{"formula": "Zn2Co5Ni3Bi10O36", "sg": "P1", "xc": "ML-r2SCAN+U", "K0 [GPa]": 142}
{"formula": "Sr2Ca2Ag", "sg": "Imm2", "xc": "ML-r²SCAN", "K0 [GPa]": 18}